Neural-network predictions for known or invented materials:

With ML-r2SCAN, we obtain for Ba₆Zn₃In₃PtAu₅ in R3m a plasma frequency of 2.7 eV. Calculations on Nb₂MoZn₆ in P3m1 with ML-r2SCAN yield a plasma frequency of 2.5 eV. With ML-r2SCAN, we obtain for Ba₃NbAl₃Re in I4/mcm a plasma frequency of 2.1 eV. With ML-r2SCAN, we obtain for Sc₅Au₄Tl in R3̄m a plasma frequency of 4.2 eV. With ML-r2SCAN, we obtain for Co₁₃Ge₃ in Pm3̄m a plasma frequency of 4.8 eV. Calculations on Ru₂CuGa in Fm3̄m with ML-r2SCAN yield a plasma frequency of 6.1 eV. With ML-r2SCAN, we obtain for Mg₆ZnIn in Fmm2 a plasma frequency of 7.1 eV. Calculations on Ca₅RuAg₄ in P4/mmm with ML-r2SCAN yield a plasma frequency of 4.6 eV. With ML-r²SCAN+rVV10, we obtain for Ba₃Pt₂Sb₄ in C2/m a plasma frequency of 2.3 eV. Calculations on VPt₁₂Sn₃ in P4/mmm with ML-r2SCAN yield a plasma frequency of 2.1 eV. With ML-r2SCAN, we obtain for SrPt₂Zn₂ in I4/mmm a plasma frequency of 4.6 eV. With ML-r2SCAN, we obtain for Y₄Pd₃Ga in Pmm2 a plasma frequency of 3.3 eV. Calculations on ScMoPt₂ in P4/mmm with ML-r2SCAN yield a plasma frequency of 5.4 eV. Calculations on MnRu₄Pt₄RhW₂ in C2/m with ML-r2SCAN yield a plasma frequency of 3.5 eV. With ML-r2SCAN, we obtain for Ti₄Co₃Ni in R3̄m a plasma frequency of 3.5 eV. Calculations on ZrN (zirconium mononitride) in P6₃/mmc with ML-r²SCAN, from the Fermi surface yield a mean plasma frequency of 2.5 eV. With ML-r2SCAN, we obtain for Rh₃PdGa₂ in Pmc2₁ a plasma frequency of 2.9 eV. Calculations on Fe9Cu2Ni6Pt15 in P4/mmm with ML-r2SCAN yield a plasma frequency of 5.3 eV. With ML-r2SCAN, we obtain for CaSi₃Ir₂ in Immm a plasma energy in r2SCAN of 3.8 eV. With ML-r2SCAN, we obtain for CuZn₁₃ in C2/m a plasma frequency of 6.9 eV. Calculations on BiSe (bismuth monoselenide) in P3̄m1 with ML-r²SCAN+rVV10 yield a plasma frequency of 0.5 eV. With ML-r²SCAN, from the Fermi surface, we obtain for PtCoSn in I4/mmm a mean plasma frequency of 4.5 eV. With ML-r2SCAN, we obtain for Cs3BaSr4In2Ag in C2221 a plasma frequency of 1.3 eV. With ML-r2SCAN, we obtain for NbGe4P4 in P1 a plasma frequency of 2.6 eV. Calculations on Ti₂ZrO in Cc with ML-r2SCAN yield a plasma energy in r2SCAN of 1.9 eV. Calculations on Ca₂Mg₃YTe₆ in Imm2 with ML-r²SCAN+rVV10 yield a plasma frequency of 2.1 eV. Calculations on Sc2GeIrO4 in R-3m with ML-r2SCAN yield a plasma frequency of 4.4 eV. With ML-r2SCAN, we obtain for PdPt6Cu in Fm-3m a plasma frequency of 6.6 eV. With ML-r2SCAN, we obtain for Sr₂NiGa₅Si in Pmmm a plasma frequency of 3.8 eV. Calculations on Al₄Co₈MoW₃ in R3m with ML-r2SCAN yield a plasma frequency of 2.6 eV. Calculations on Ta2WZn in Fm-3m with ML-r2SCAN yield a plasma energy in r2SCAN of 3.6 eV. Calculations on Sr₂Mg₉Cu in P4/mmm with ML-r2SCAN yield a plasma frequency of 4.6 eV.